Surrogate-model predictions

cubic NbC (100) deposited on cubic ZrRh3 (110)
functional: ML-estimated r²SCAN+rVV10
work of separation W_sep: 3.41 J m-2

Fm-3m Fe3Al(111) on P63/mmc Er(0001)
functional: ML-estimated r²SCAN+rVV10
work of separation W_sep: 3.33 J m-2